According to ML-DFT-r2SCAN, hexagonal SmAgTl (No. 189) has a small-sphere absorption in water over the 700–1350 nm range of 4.6 μm²/μm³.

At the ML-r2SCAN, against HSE06's band edges level, antimony on the tin site (Sb_Sn) in orthorhombic TiSn7O16 (No. 71) shows a deepest defect level measured from the nearest band edge of 0.5 eV.